Approximate values: calculated results with some random noise added.

In approximate HSE06 hybrid DFT, the migration barrier (in all three dimensions) associated with N(i) diffusion in cubic indium oxide (Ia-3, cubic, bixbyite, q = +3) is 1.13 eV.
Approximate r2SCAN meta-GGA puts the transition level above valence band (0/-2) for As on Ga's site next to As on Ga's site in zinc-blende GaAs (F-43m) (remark: the host may rearrange around As_Ga–As_Ga(0); at or just beyond a band edge in HSE06) at 0.51 eV.
Evaluating the work of separation for hexagonal MoTe2(0001) deposited on orthorhombic GeS(100) with approximate r2SCAN+rVV10 gives 0.7 J/m².
Note on the Si1−xGex (x = 0.59375)/Si1−xSnx (x = 0.03125) heterojunction, (001) orientation, at the in-plane lattice constant of Si0.75Ge0.25: hole barrier from the first layer into the second with approximate HSE06 with spin–orbit coupling is about 0.3 eV.
Density functional theory with approximate r2SCAN meta-GGA puts the lowest energy found relative to the nearest pair (charge +1, 3.56 Å apart) for the N(C)-Ge(C) complex in cubic diamond (carbon) at about 1.27 eV.
Note on Ga for Si in plane 3 (site 1, with 4 Si as neighbours) at a contact of amorphous Ti0.33Si0.67 on Si, sample 1: shift of the electron barrier with approximate r2SCAN (VASP, relaxed) is about 0.7 eV.
The binding energy (positive if they attract) (between neutral defects) for the Be(C)-B(C) complex in cubic diamond (carbon), according to approximate HSE06 hybrid DFT, is 2.53 eV.
Our approximate HSE06 hybrid DFT estimate of the binding energy (positive if they attract) (between neutral defects) for the Na(i)-C(Si) complex in diamond cubic silicon (remark: the host may rearrange around C_Si–Na_i(0)) is -0.4 eV.
The predicted binding energy (positive if they attract) (Si_C(0) + O_i(0) → Si_C–O_i(0)) for Si on C's site next to interstitial O in 4H-SiC (P63mc), using approximate r2SCAN meta-GGA, is 0.74 eV.
Here the shift of the band offsets (Si0.75Ge0.25 less Si) for Sn substituting for Ge or Si at the Si0.75Ge0.25/Si(001) heterointerface (sheet concentration of 1.69×10¹⁴ atoms/cm²) (remark: the alloy is an ordered stand-in) is given by approximate HSE06 hybrid DFT as -0.01 eV.
In the case of the H(i)-H(i) complex in cubic boron nitride (F-43m, cubic), the binding energy (positive if they attract) (H_i(+1) + H_i(+1) → H_i–H_i(+2)) from approximate PBE0 is -0.36 eV.
Result for vacancy-mediated vanadium diffusion on the Cu sublattice in cubic copper (Fm-3m, cubic, fcc), approximate r2SCAN meta-GGA level, solute-vacancy binding energy (positive if they attract): 0.06 eV.
Next is the C(N)-C(N) complex in α-gallium nitride, where approximate HSE06 hybrid DFT puts the binding energy (positive if they attract) (Fermi level at the conduction band's bottom) at -0.7 eV.
Q: What is the approximate r2SCAN meta-GGA segregation energy (from the interior of GaN) for the C-on-N substitutional defect at the interface of In0.25Ga0.75N on (0001)-oriented GaN (sheet concentration of 2.85×10¹⁴ atoms/cm²)? A: -0.21 eV.
What does approximate dielectric-dependent hybrid with spin–orbit coupling give for the hole barrier from the first layer into the second of the LaxY1−xScO3 (x = 0.5)/KxAg1−xTaO3 (x = 0.5) heterojunction, (001) orientation, at the in-plane lattice constant of K0.5Ag0.5TaO3? about -0.39 eV.
Method: approximate r2SCAN meta-GGA; property: segregation energy at the deepest site; structure: ruthenium containing dissolved lithium at 700 kelvin; value: about -0.84 eV.
For reference, the approximate r2SCAN+rVV10 with HSE06 band edges conduction offset (film less substrate) for the cubic YNiBi(100)/cubic PbS(100) heterojunction is about 0.92 eV.
The entry for a (11-22) ruthenium grain boundary with sulfur in interstice 2 and the host atom removed from the spacious site records the approximate r2SCAN meta-GGA segregation energy per defect as -1.9 eV.
